According to ML-r²SCAN, ScTiCoIr intermetallic (F-43m) has a mean interband ε2 from 800 to 2500 nm of 22.7.

At the ML-r2SCAN+rVV10 level, amorphous Nb54Ba33Zr13 oxide (remark: a learned potential made the glass) shows a mean bond length of 2.331 Å.

At the ML-r2SCAN+rVV10 level, SnSc3Te4As2 (Pm) shows a Young's modulus of 67 GPa.

At the ML-r2SCAN+rVV10 level, the (100) face of lithium magnesium antimonide (LiMgSb) (Pnma) shows a tensile surface stress averaged over directions of -0.26 N/m.

According to ML-r2SCAN+rVV10 with HSE06 band edges, Ta replacing In (Ta_In) in In4CdP4O (R3m) (in the growth regime where the defect forms most readily) (remark: further charges may be stable) has a formation energy with Fermi level at valence band top (charge +1) of 1.98 eV.

At the ML-r2SCAN+rVV10 level, BaPbBi2TiW2O12 (I4mm) shows a cohesive energy of 5.78 eV/atom.

At the ML-r²SCAN level, AlZnNa2F7 weberite shows a total infrared intensity of 2586 km/mol.

According to ML-r²SCAN, Mn3Co42Ni3Ge4Ru6 (C2/m) has a largest atomic moment of 3.29 μB.

At the ML-r²SCAN level, Pt2Ir intermetallic (Cm) shows an estimated band gap with spin-orbit coupling of 0.00 eV.

At the ML-r2SCAN+rVV10 level, Ba5La3N8 (R-3m) shows an interband ε2 (1.25 eV) of 3.02.

At the ML-r²SCAN level, vanadium palladium antimonide (VPd9Sb2) (P4/mmm) shows a states at the Fermi level of 0.558 per eV per atom.

At the ML-r²SCAN level, Ca3GaPt intermetallic (Fmmm) shows an absorption of a small sphere in water (700 to 1350 nm) of 5.77 μm²/μm³.

At the ML-r²SCAN level, potassium gallium fluoride (K3Ga2F9) (P63/mmc) (absolute temperature 300 K) shows a four phonon percent of heat carrying phonons scattering of 22.7.

At the ML-r²SCAN level, Sc5Cu4Zn intermetallic (P4/mmm) shows a lowest plasmon of 13.0 eV.

According to ML-r²SCAN, Mn3Ir2Ag intermetallic (P4/mmm) has a reflectance (550 nm) of 57.0 %.

According to ML-r2SCAN+U, nickel indium fluoride (NiInF5) (C2/c) has a vibrational free energy (50 K) of 50.2 meV/atom.

According to ML-r2SCAN shifted to the HSE06 gap, Li2CaZnAs2 (Pmc21) has an efficiency of an ideal solar cell 0.5 μm thick by direct absorption of 22.6 %.

At the ML-r²SCAN level, strontium technetium phosphide (SrTc8P4) (I4/m) shows a bulk over shear modulus of 2.28.

At the ML-r2SCAN shifted to the HSE06 gap level, barium zinc aluminum fluoride (BaZnAlF7) (P21/c) shows a direct absorption at 589 nm of 0.0 per μm.

At the ML-r²SCAN level, hafnium actinium silicide (Hf4AcSi7) (I-4m2) shows an interband ε2 (0.5 eV) of 47.

At the ML-r²SCAN level, ZrY8C7 (R-3m) shows a mean sound speed of 3.93 km/s.

At the ML-r²SCAN level, indium protactinium oxide (InPa3O9) (P21) shows an electron polaron mass of 14.0 m_e.

At the ML-r2SCAN+rVV10 level, potassium cadmium bromide (KCdBr3) (Pnma) shows a distance to the next valence band of 0.001 eV.

According to ML-r²SCAN, Sc2RhPt9 intermetallic (Cmc21) has a sunlight absorbed by an opaque piece of 34.2 %.